Formula & Symmetry & System & Functional & Remark & Result \\
\hline
Ti$_{2}$Sn$_{3}$Si & #51 & - & ML-r²SCAN & - & plasma frequency 3.07 eV \\
CaBe3O4 & Pmn21 & interstitial O & an ML model of the study of a defect (r2SCAN, against HSE06's band edges) & further charges may be stable & defect's formation energy in mid-gap, under the growth that favours it 1.57 eV \\
Cmcm CaPtO$_{3}$(011) on top of Cmc2$_{1}$ Sr$_{2}$Nb$_{2}$O$_{7}$(010) & - & - & ML-r2SCAN+rVV10 with HSE06 band edges & - & valence offset (film less substrate) 1.49 eV \\
Zr7Zn14Sn7Te2Rh31 & Pm & - & ML-r²SCAN & - & formation energy -0.63 eV per atom \\
(210)-oriented RbPb$_{3}$O$_{2}$ surface & #11 & - & ML-r²SCAN & - & work function 3.24 eV \\
Ba$_{2}$Ni$_{3}$AuAg$_{4}$ & #115 & - & ML-r²SCAN & - & estimated band gap 0.00 eV \\
Ho$_{5}$LiTe$_{5}$ & #12 & - & ML-HSE06 & 4f levels left out & estimated band gap 0.00 eV \\
ScAl$_{6}$Si$_{3}$Mo & #123 & - & ML-r²SCAN & - & plasma frequency 3.89 eV \\
CaMg$_{40}$Zn$_{7}$Sb$_{32}$ & #44 & - & ML-r2SCANh & - & formation energy -0.50 eV per atom \\
Ca4Lu2CdS8 & I-4m2 & S vacancy, in the growth that favours it most & ML-r2SCAN with HSE06 band edges & further charges may be stable & formation energy with Fermi level in mid gap 1.36 eV \\
AuRh(SO$_{4}$)$_{2}$ & #12 & - & ML-HSE06 & - & estimated band gap 2.80 eV \\
Nb$_{36}$Al$_{7}$Fe$_{9}$Sn$_{7}$ & #25 & - & ML-r2SCAN+rVV10 & - & formation energy -0.20 eV per atom \\
monolayer ZrNCl on In(001) & - & - & ML-r2SCAN+rVV10 with HSE06 band edges & this method failed a lab check & electron barrier 0.18 eV \\
Ga$_{12}$Ge$_{21}$Sb$_{12}$Se$_{55}$ glass & - & - & an ML model of a learned potential & - & density 4.84 g/cm³ \\
Cmcm TiSi$_{2}$(010) on Fm-3m MgO(100) & - & - & ML-r2SCAN+rVV10 with HSE06 band edges & this method failed a lab check & electron barrier 2.36 eV \\
SrZnPF & #129 & Bi incorporated on the Sr sublattice & ML-DD-RSH-CAM & further charges may be stable & transition level above valence band (0/-1) 1.95 eV \\
VWCoFe$_{3}$Al$_{2}$ & #107 & - & ML-r²SCAN & - & estimated band gap 0.00 eV \\
Al$_{4}$Mn$_{3}$O$_{12}$ & #12 & - & ML-r²SCAN & - & bulk modulus 211 GPa \\
Zn$_{x}$Cd$_{1-x}$Se (x = 0.1875)–InSb heterointerface grown on InP(001) & - & - & ML-HSE06+SOC & this method failed a lab check & hole barrier from the first layer into the second -1.87 eV \\
Sc$_{3}$BSe$_{6}$ & #36 & - & ML-r²SCAN & - & estimated band gap 1.34 eV \\
SrLa$_{4}$Al$_{4}$TiO$_{15}$ & #51 & - & ML-r²SCAN & - & hole mass 2.07 m_e \\
CoInGe & #156 & - & ML-r²SCAN & - & estimated band gap 0.00 eV \\
In$_{3}$AsTe$_{3}$ & #25 & - & ML-HSE06 & - & estimated band gap 0.55 eV \\
Pd(001) on Hf-ended SrHfO3(101) (orthorhombic perovskite structure) & - & - & ML-r2SCAN+rVV10 & this method failed a lab check & work of separation 1.60 J/m² \\